monoclinic MoSi (No. 14), (001) facet
functional: ML-r2SCAN
WF: 4.3 eV

orthorhombic Sr<sub>4</sub>GeSi<sub>3</sub> (No. 25), (111) facet
functional: ML-r2SCAN
surface energy σ: 0.6 J/m²

CaBr<sub>2</sub>(010) grown on Ni<sub>3</sub>Ge(111)
functional: ML-r2SCAN+rVV10
remark: this method failed a lab check
work of separation per unit area: 0.7 J/m²

CaSc<sub>2</sub>O<sub>4</sub>(100) on a SrZnF<sub>4</sub>(001) substrate
functional: ML-r2SCAN+rVV10 with HSE06 band edges
valence band lineup (CaSc<sub>2</sub>O<sub>4</sub> measured from SrZnF<sub>4</sub>): 3.3 eV

triclinic Rb<sub>4</sub>Li<sub>4</sub>Be<sub>3</sub>Cd<sub>9</sub>Te<sub>4</sub>O<sub>12</sub> (No. 2)
functional: ML-HSE06
ε<sub>inf</sub>: 4.3

Cu<sub>3</sub>Au(111) bonded to CrB-type TaB(101)
functional: ML-r2SCAN+rVV10
remark: this method failed a lab check
interface separation energy: 3.4 J/m²

LaAs7Ir8O8 (P213), Br on O's site
functional: ML-HSE06
remark: further charges may be stable
donor level (+/0) above E<sub>v</sub>: 1.1 eV

monoclinic Zr<sub>9</sub>ZnPd<sub>8</sub>Rh<sub>2</sub> (No. 12)
functional: ML-r2SCAN
bulk modulus K: 150 GPa

monoclinic Sr<sub>2</sub>La<sub>2</sub>Sn<sub>3</sub>O<sub>11</sub> (No. 6)
functional: ML-r2SCAN+U
G-modulus: 80 GPa

tetragonal BaZnAsF (No. 129), H interstitial defect (H<sub>i</sub>)
functional: ML-HSE06
remark: further charges may be stable
donor level (+/0) above E<sub>v</sub>: 1.0 eV

trigonal HgCdTe<sub>2</sub> (No. 156), Y on the Hg site (Y<sub>Hg</sub>), Δμ at the growth limit of lowest defect ΔH<sub>f</sub>
functional: ML-r2SCAN+rVV10 with HSE06 band edges
remark: further charges may be stable
energy of defect formation with the Fermi level at the gap centre: 0.9 eV

monolayer MoSSe (Se side down) on PtTe
functional: ML-r2SCAN+rVV10
work of separation without relaxation: 0.3 J/m²

LaAsTe(001) contacted by ScAs(100)
functional: ML-r2SCAN+rVV10 with HSE06 band edges
remark: this method failed a lab check
electron Schottky barrier: 0.2 eV

crystalline Ta<sub>3</sub>ZrC<sub>4</sub>–a-Al<sub>2</sub>O<sub>3</sub> interface
functional: ML-r2SCAN
remark: a learned potential made the glass
ideal work of separation with unrelaxed surfaces: 1.4 J/m²

La<sub>0.5</sub>Bi<sub>0.5</sub>ScO<sub>3</sub>/NaPaO<sub>3</sub> interface on Ba<sub>0.5</sub>Sr<sub>0.5</sub>Zr<sub>0.25</sub>Hf<sub>0.75</sub>O<sub>3</sub>(001)
functional: an ML model of a dielectric-dependent hybrid with spin–orbit coupling
remark: this method failed a lab check
valence band lineup (La<sub>0.5</sub>Bi<sub>0.5</sub>ScO<sub>3</sub> measured from NaPaO<sub>3</sub>): 0.5 eV

MgSe/In0.5Al0.5As on Si0.5Ge0.5(001)
functional: ML-HSE06 with spin–orbit coupling
remark: this method failed a lab check
valence band lineup (MgSe measured from In<sub>0.5</sub>Al<sub>0.5</sub>As): -1.7 eV